Calculated results with some random noise added

According to approximate DFT-HSE06, S on O's site next to Y on Hf's site in monoclinic HfO2 (P21/c) (remark: S_O–Y_Hf(+7) may not be converged; the host may rearrange around S_O–Y_Hf(+5); S_O–Y_Hf(+5) may not be converged; a level of S_O–Y_Hf may be missing) has an ε(7+/5+) − E_v of 0.46 eV.
At the approximate DFT-HSE06 level, Mg on Ga's site next to Zn on Ga's site in β-Ga2O3 (C2/m) shows an ε(0/-) − E_v of 0.42 eV.
At the approximate DFT-HSE06 level, a complex of an O dopant on a C site and a missing Si atom in 4H-carborundum (P6_3mc, hexagonal) shows an ε(+/0) − E_v of 0.76 eV.